Machine-learning estimates for possibly hypothetical materials

When La₇YMn₁₂Zn₇Pd [C2/m] is calculated with ML-r2SCAN, the 700–1350 nm absorption cross section per volume of a sphere in water in the small-particle limit is 4.76 μm²/μm³.
When FeMo6 [I4/mmm] is calculated with ML-r2SCAN, the 700–1350 nm absorption cross section per volume of a sphere in water in the small-particle limit is 3.28 μm²/μm³.
When Nb15Re [Cmmm] is calculated with ML-r2SCAN, the 700–1350 nm absorption cross section per volume of a sphere in water in the small-particle limit is 4.52 μm²/μm³.
When Cu2CrF6 [Pnnm] is calculated with ML-r²SCAN+U, the 700–1350 nm absorption cross section per volume of a sphere in water in the small-particle limit is 3.08 μm²/μm³.
When Sc₂TiPt₂Ir₃ [P1] is calculated with ML-r2SCAN, the 700–1350 nm absorption cross section per volume of a sphere in water in the small-particle limit is 3.74 μm²/μm³.
We ran ML-r2SCAN on NdHf₂Sn₂ [P4/nmm] and found that its 700–1350 nm absorption cross section per volume of a sphere in water in the small-particle limit is 5.38 μm²/μm³.
We ran ML-r2SCAN on Ge2Ta4N3 [P-6m2] and found that its 700–1350 nm absorption cross section per volume of a sphere in water in the small-particle limit is 4.15 μm²/μm³.
We ran ML-r2SCAN on LaTi2GaAs [P4/nmm] and found that its 700–1350 nm absorption cross section per volume of a sphere in water in the small-particle limit is 5.56 μm²/μm³.
When Nd₂Ir₁₂P₇ [P-6] is calculated with ML-r2SCAN, the 700–1350 nm absorption cross section per volume of a sphere in water in the small-particle limit is 4.65 μm²/μm³.
We ran ML-r2SCAN on Zr₆HC₄ [Cmcm] and found that its 700–1350 nm absorption cross section per volume of a sphere in water in the small-particle limit is 7.02 μm²/μm³.
When La₂Ir₃ZnGe₄ [P-4m2] is calculated with ML-r2SCAN, the 700–1350 nm absorption cross section per volume of a sphere in water in the small-particle limit is 6.24 μm²/μm³.
We ran ML-r2SCAN on Mn4Cr12Si3GeN8 [Cmme] and found that its 700–1350 nm absorption cross section per volume of a sphere in water in the small-particle limit is 4.84 μm²/μm³.
We ran ML-r2SCAN on Sr2MnIn3Ni5Pt4 [Fm-3m] and found that its 700–1350 nm absorption cross section per volume of a sphere in water in the small-particle limit is 5.42 μm²/μm³.
When Ca2Au4Al5 [Fmmm] is calculated with ML-r2SCAN, the 700–1350 nm absorption cross section per volume of a sphere in water in the small-particle limit is 4.59 μm²/μm³.
When Mg3Pd2Ag3 [P-62m] is calculated with ML-r2SCAN, the 700–1350 nm absorption cross section per volume of a sphere in water in the small-particle limit is 1.93 μm²/μm³.
When CsNa₂Hf₂In₈Ru₆ [P4mm] is calculated with ML-r2SCAN, the 700–1350 nm absorption cross section per volume of a sphere in water in the small-particle limit is 5.25 μm²/μm³.
When Mg8Ni7Pd9Au6 [Pmm2] is calculated with ML-r2SCAN, the 700–1350 nm absorption cross section per volume of a sphere in water in the small-particle limit is 4.82 μm²/μm³.
When La₄GaCu₂Ge₇Ru₆ [Amm2] is calculated with ML-r2SCAN, the 700–1350 nm absorption cross section per volume of a sphere in water in the small-particle limit is 5.51 μm²/μm³.
When V5Fe6Cu [Immm] is calculated with ML-r2SCAN, the 700–1350 nm absorption cross section per volume of a sphere in water in the small-particle limit is 4.76 μm²/μm³.
We ran ML-r2SCAN on Pd₃Au₂In₈ [Cmmm] and found that its 700–1350 nm absorption cross section per volume of a sphere in water in the small-particle limit is 3.65 μm²/μm³.
We ran ML-r2SCAN on NiRhGa5 [P4/mmm] and found that its 700–1350 nm absorption cross section per volume of a sphere in water in the small-particle limit is 5.09 μm²/μm³.
When Y₃Sb [Pmmm] is calculated with ML-r²SCAN+rVV10, the 700–1350 nm absorption cross section per volume of a sphere in water in the small-particle limit is 6.76 μm²/μm³.
We ran ML-r2SCAN on CaEuSb₃P₃ [Amm2] and found that its 700–1350 nm absorption cross section per volume of a sphere in water in the small-particle limit is 5.51 μm²/μm³.
When ZnGe2Ca [R3m] is calculated with ML-r²SCAN+rVV10, the 700–1350 nm absorption cross section per volume of a sphere in water in the small-particle limit is 4.41 μm²/μm³.